ML-r2SCAN meta-GGA predicts that KSrBe2B2O6F in P-31c, No. 163 (300 K) has an isochoric heat capacity Cv of 2.3 MJ/(m³ K).

ML-r2SCAN+U shifted to the HSE06 gap predicts that TaCr2BiO8 in Cmmm, No. 65 has a long-wavelength limit of the optical refractive index n∞ of 2.4.

ML-r2SCAN meta-GGA gives RhRuVMg in F-43m, No. 216 an abs. cross section per particle volume (small sphere in water, 400–700 nm) of 7.2 μm²/μm³.

ML-r2SCAN+rVV10 predicts that FeRhBa2N in P4/mmm, No. 123 has a density of 6.4 g/cc.

ML-r2SCAN meta-GGA predicts that VPt3Sr4 in Pmm2, No. 25 has a S-wave velocity VS of 1.7 km/s.

ML-r2SCAN meta-GGA gives Ru9Mn2V in P4/mmm, No. 123 a density of states at the Fermi level of 1.0 per eV per atom.

ML-r2SCAN+rVV10 gives orthorhombic Nb2C(011)/cubic SrTiO3(110) a minimum interfacial distance of 2.0 Å.

ML-r2SCAN meta-GGA gives AlAs2P3 in P21/m (at 300 K) a lattice thermal conductivity along the c axis of 8 W/m-K.